Rough figures, taken from calculations and perturbed at random

α-alumina, vacancy-vacancy pair (V_O–V_O) by approximate HSE06 => transition level above valence band (+2/+1) 3.83 eV
orthorhombic Si2N2O (disilicon dinitride oxide) in Cmc21, boron-nitrogen pair (B_Si–N_O) by approximate HSE06 => binding energy (positive if they attract) (Fermi level at the valence band's top) 2.01 eV
zinc-blende SiGe in F-43m, B on Si's site next to P on Si's site, an ordered alloy by approximate HSE06 (remark: B_Si–P_Si(0) can rearrange into a lower defect; B_Si(-1) can rearrange into a lower defect; P_Si(+1) can rearrange into a lower defect) => binding energy (positive if they attract) (Fermi level at mid-gap) 0.28 eV
GaSb in F-43m, C migration by the interstitial mechanism, zinc-blende, charge 0 by approximate r2SCAN => migration barrier (in all three dimensions) 0.07 eV